Crystal, Theory, Remark, ΔE_form [eV atom⁻¹]
amorphous Si61Zn17Zr16B6 oxynitride with 38% N, ML-r2SCAN+rVV10, a learned potential made the glass, -2.12